Estimates for ideal, clean interfaces

compound  theory  remark  W_sep [J m-2]
Fm-3m InTe(100) grown on Pmmn TaNi3(010)  estimated r²SCAN+rVV10  -  2.8
P6/mmm ZrB2(10-11) grown on P-31m Ta2N(0001)  estimated r²SCAN+rVV10  -  4.8
Fd-3m LuIr2(111) on P-3m1 CaI2(0001)  estimated r²SCAN+rVV10  this method failed a lab check: work of separation  0.5
TiAl-ended Ti3AlC(001)–Ti(0001) interface  estimated r²SCAN+rVV10  this method has passed no lab check, and failed one on pairs that react  3.6
Fm-3m LaH2(110) grown on Im-3m Nb(111)  estimated r²SCAN+rVV10  -  2.1
I4/mmm NbPd3(101) grown on P42/nmc HfO2(101)  estimated r²SCAN+rVV10  this method failed a lab check: work of separation  2.1
VN(110)–Sb(0001) interface  estimated r²SCAN+rVV10  this method has passed no lab check, and failed one on pairs that react  1.3
Fm-3m Co(100) grown on Pnma PbBr2(101)  estimated r²SCAN+rVV10  this method failed a lab check: work of separation  1
I4/mmm TiH2(101) grown on R-3m Sr2NI(11-20)  estimated r²SCAN+rVV10  this method failed a lab check: work of separation  0.8
Cmce P(010) grown on P42/mnm NiF2(110)  estimated r²SCAN+rVV10  -  0.3
Pm-3m TmAu(100) grown on Pm-3m LaPb3(100)  estimated r²SCAN+rVV10  -  2.3
Fm-3m Rh(110) on Cmcm ZrGe2(021)  estimated r²SCAN+rVV10  -  4.2
TaB(101)–In(101) interface  estimated r²SCAN+rVV10  this method has passed no lab check, and failed one on pairs that react  2.4
Fd-3m YPt2(110) grown on Pm-3m ZrIr3(100)  estimated r²SCAN+rVV10  -  3.8
P-31m SrSb2O6(11-20) grown on P-3m1 Sm2O2S(0001)  estimated r²SCAN+rVV10  -  1.6
Pm-3m ZrRh3(111) grown on P4/mmm MnPt(001)  estimated r²SCAN+rVV10  -  4.2
Pbam Ca2SnO4(101) grown on P213 RuGe(110)  estimated r²SCAN+rVV10  -  1
Fd-3m MgAl2O4(100) grown on I4/mmm Sr3Ti2O7(001)  estimated r²SCAN+rVV10  -  1.8
TaC(110)–Pd(111) interface  estimated r²SCAN+rVV10  this method has passed no lab check, and failed one on pairs that react  4.5
Pnma Cr3C(001) grown on I41/a HfGeO4(001)  estimated r²SCAN+rVV10  this method failed a lab check: work of separation  2.7
P6/mmm ZrB2(10-11) grown on Pm-3m ThTe(111)  estimated r²SCAN+rVV10  -  2.4
Cmcm NiB(110) grown on C2/m Ga2O3(100)  estimated r²SCAN+rVV10  this method failed a lab check: work of separation  1.1
Pm-3m Cu3Au(110) on Pbcn BiVO4(010)  estimated r²SCAN+rVV10  this method failed a lab check: work of separation  1.1
I4/mmm Y2BiO2(001) grown on P63/mmc PtSn(10-11)  estimated r²SCAN+rVV10  -  2.8
I41/amd Sn(100) grown on P6/mmm SrPd5(11-21)  estimated r²SCAN+rVV10  -  2.7
P6/mmm NbAu2(11-20) on P4/mmm Ba2Nb5O9(001)  estimated r²SCAN+rVV10  -  1.8
Pm-3m SmRh(111) on P63/mmc MoTe2(0001)  estimated r²SCAN+rVV10  this method failed a lab check: work of separation  1.4
Pm-3m ScAl3(110) on Pnma PdGe(111)  estimated r²SCAN+rVV10  -  2.8
VN(001)–Ga(010) interface  estimated r²SCAN+rVV10  this method has passed no lab check, and failed one on pairs that react  1.3
Pm-3m HoMg(100) grown on Pnma TiB(101)  estimated r²SCAN+rVV10  -  3.3
Fd-3m ZnRh2O4(110) grown on Pm-3m CsBr(110)  estimated r²SCAN+rVV10  -  1.1
Fm-3m Mg2Sn(111) on P-421m BaS3(101)  estimated r²SCAN+rVV10  -  0.8